Surrogate-model predictions

* 4H-silicon carbide, complex of a vacant carbon site and substitutional phosphorus on the silicon site: ML-predicted hybrid DFT (HSE06) (remark: shallow levels aren't counted) transition level above valence band (+2/+1) 0.97 eV
* HfO2 (Pca21), N on O's site next to N on O's site: estimated hybrid DFT (HSE06) binding energy (positive if they attract) (Fermi level at the host's own trapped hole's level) -3.23 eV